Formula, Symmetry, Theory, Plasma energy [eV]
Hf2CoCuIn4, Amm2, ML-r²SCAN, 2.52
TaNbNi2OsPt, P-6m2, ML-r2SCAN+rVV10, 3.28
YPd4Ag, F-43m, ML-r²SCAN, 4.30
MgIn2, I4/mcm, ML-r²SCAN, 8.17
KGdCu2P2, P-3m1, ML-r2SCAN+rVV10, 1.55
Sr3In7Ge11Pt4, Pmm2, ML-r²SCAN, 3.05
TiAuGa2, P4/mmm, ML-r²SCAN, 4.85
La2Ga9RuPt2Rh12, Cmcm, ML-r²SCAN, 2.69
Co4IrGa8, P4/mmm, ML-r²SCAN, 3.76
Sc2Os, R-3m, ML-r²SCAN, 2.90
Ca8NiAg2, Cc, ML-r²SCAN, 2.43
LaZrAl2GaPd6, P-6c2, ML-r²SCAN, 3.91
Zn3Ni6Sb2As4, C2/m, ML-r2SCAN+rVV10, 4.03
Ca2AgZn2, Pm, ML-r²SCAN, 4.44
CoPtCuGa, F-43m, ML-r²SCAN, 4.92
NbFe4Au, F-43m, ML-r²SCAN, 3.20